ML-r2SCAN+rVV10 gives P-4m2 HgCdTe2(100) [zincblende (110)]/C2/c BiVO4(010) (remark: this method failed a lab check) a separation work of 0.37 J m-2.
ML-r2SCAN+rVV10 gives Pm-3m Ba3SnO(110)/Fd-3m C(110) (remark: this method failed a lab check) a separation work of 1.57 J m-2.
ML-r2SCAN+rVV10 gives P6/mmm TiB2(0001)/P6_3/mmc BaNiO3(11-20) (remark: this method failed a lab check) a separation work of 5.86 J m-2.
ML-r2SCAN+rVV10 gives Fm-3m Au(100)/Fd-3m MgAl2O4(110), lattice match 2 (remark: this method failed a lab check) a separation work of 0.87 J m-2.
ML-r2SCAN+rVV10 predicts that R-3m Ba3As2O8(0001)/R-3 CaPdF6(01-12) (remark: this method failed a lab check) has a separation work of 0.42 J m-2.
ML-r2SCAN+rVV10 predicts that P-3m1 Ni2In3(10-10) on C2/m CuAl(001) (remark: this method failed a lab check) has a separation work of 2.73 J m-2.
ML-r2SCAN+rVV10 predicts that P-3m1 Sb2Te(0001) on Fd-3m ZnRh2O4(110) (remark: this method failed a lab check) has a separation work of 1.68 J m-2.
ML-r2SCAN+rVV10 predicts that R-3m B6P(01-12)/Pnma YF3(010) (remark: this method failed a lab check) has a separation work of 0.81 J m-2.
ML-r2SCAN+rVV10 predicts that Fm-3m ErSb(100) on P42/mnm TiO2(110) (remark: this method failed a lab check) has a separation work of 1.00 J m-2.
ML-r2SCAN+rVV10 predicts that R-3 CaSnO3(0001)/Pm-3m ZrRh3(111) (remark: this method failed a lab check) has a separation work of 1.54 J m-2.
ML-r2SCAN+rVV10 predicts that Fm-3m CaSe(100)/F-43m CdTe(110) (remark: this method failed a lab check) has a separation work of 0.30 J m-2.
ML-r2SCAN+rVV10 gives I4_1/amd MoB(001)/P2_13 FeSi(100) (remark: this method failed a lab check) a separation work of 4.58 J m-2.
ML-r2SCAN+rVV10 predicts that P-6m2 WC(11-20)/R-3m NiCl2(0001) (remark: this method failed a lab check) has a separation work of 0.68 J m-2.
ML-r2SCAN+rVV10 gives Pm-3m CsPbCl3(110)/I-42m Cu2HgGeS4(110) (remark: this method failed a lab check) a separation work of 0.42 J m-2.
ML-r2SCAN+rVV10 predicts that P6_3/mmc Ti2AlN(0001)/Fm-3m SrF2(111) (remark: this method failed a lab check) has a separation work of 0.86 J m-2.
ML-r2SCAN+rVV10 predicts that Fm-3m BaF2(110)/P6_3mc MgTe(10-10) (remark: this method failed a lab check) has a separation work of 0.67 J m-2.
ML-r2SCAN+rVV10 predicts that Fm-3m NaF(100)/P4_2/mnm TaO2(100) (remark: this method failed a lab check) has a separation work of 0.56 J m-2.
ML-r2SCAN+rVV10 predicts that Pnma Sn2S3(001)/R-3m KErS2(10-14) (remark: this method failed a lab check) has a separation work of 0.36 J m-2.
ML-r2SCAN+rVV10 gives Fd-3m LaRu2(111)/Fm-3m PbS(100) (remark: this method failed a lab check) a separation work of 1.83 J m-2.
ML-r2SCAN+rVV10 predicts that I4/mmm In(101)/R-3c NaNO3(11-20) (remark: this method failed a lab check) has a separation work of 0.23 J m-2.
ML-r2SCAN+rVV10 gives P42/mnm RuO2(110) on P4mm BaTiO3(100) (remark: this method failed a lab check) a separation work of 1.59 J m-2.
ML-r2SCAN+rVV10 gives P-3m1 SrMg2Bi2(0001)/Pnma MoO3(100) (remark: this method failed a lab check) a separation work of 1.06 J m-2.
ML-r2SCAN+rVV10 predicts that P4/nmm ThOSe(001)/Ia-3d Y3Al5O12(110) (remark: this method failed a lab check) has a separation work of 0.95 J m-2.
ML-r2SCAN+rVV10 predicts that R-3m RbYS2(0001)/P4/nmm BiOF(001) (remark: this method failed a lab check) has a separation work of 0.22 J m-2.
ML-r2SCAN+rVV10 gives F-43m GaN(110)/Pnma Bi2S3(100) (remark: this method failed a lab check) a separation work of 0.69 J m-2.
ML-r2SCAN+rVV10 predicts that Amm2 BaTiO3(100)/R-3m LaCuO2(11-20), lattice match 3 (remark: this method failed a lab check) has a separation work of 1.54 J m-2.
ML-r2SCAN+rVV10 gives I41/amd Sn(110) on C2/m TaAs2(10-1) (remark: this method failed a lab check) a separation work of 1.13 J m-2.
ML-r2SCAN+rVV10 predicts that Pm-3m ScAl3(100)/Pnma Mg2SiO4(101) (remark: this method failed a lab check) has a separation work of 1.35 J m-2.
ML-r2SCAN+rVV10 gives P4_2/n Hf3Ge(100)/P4/mmm Sr2Nb5O9(001), lattice match 2 (remark: this method failed a lab check) a separation work of 2.59 J m-2.
ML-r2SCAN+rVV10 gives Cmcm ZrSi2(021) on Ia-3 Tm2O3(110) (remark: this method failed a lab check) a separation work of 1.31 J m-2.
ML-r2SCAN+rVV10 predicts that Fm-3m KH(100)/Pnma IrGe(001) (remark: this method failed a lab check) has a separation work of 1.17 J m-2.
ML-r2SCAN+rVV10 predicts that Fm-3m Co2MnSi(111)/P4/mmm CuAu(110) (remark: this method failed a lab check) has a separation work of 3.53 J m-2.